Estimates, from a fitted model

Columns: ML-estimated thermal expansion coefficient [ppm/°C]; ML-estimated shear modulus [GPa]
Mo7Li2H27N9 = 19.2, 24.0
Cs3GaO3 = 22.7, 12.5
Te5Sb3 = 15.8, 17.8
FGe2O7Rb4 = 22.3, 16.7
ZnNb4Sr5O16 = 10.9, 62
Nd3Si3Pd4 = 12.5, 36.2
AlKSrF6 = 19.3, 25.8
Lu2Zr2O7 = 9.0, 94
TiTaSmSe6 = 14.4, 23.9
KYMo2O8 = 14.3, 25.7
ordered Hf0.75Zr0.25O2 = 6.7, 103
KAl(WO4)2 = 12.2, 28.2
CoFeY2S6 = 12.5, 34.9
AuFe2F22 = 29.3, 7.4
FeMgKF6 = 14.1, 29.2
K4SeO5 = 30.2, 16.5
AlRbSiO4 = 11.8, 34.4
Zn2Nd2O5 = 11.6, 60
SrPb4O5 = 19.2, 20.4
T2-phase Ta5GeB2 = 7.0, 158
Na2Sb0.94Si0.06 (space group P4/nmm) = 33.9, 10.2
Sr2Fe6O11 = 10.1, 55
CoS5 = 18.0, 19.5
GeAu4C4 = 13.1, 30.8
InH3 (indium trihydride) = 24.7, 11.9
Co2AsO6 (space group P2_1/c, #14) = 10.6, 44.6
Mg2Sb2O7 (space group Fd-3m) = 8.1, 101
CsH3PbO4 = 21.8, 12.6
Pb0.8As0.2 = 20.6, 12.6
Co3Ca4Se5 = 15.5, 27.8
ReGd2C2 = 7.7, 67
Cu3MgAs2O9 = 8.4, 38.8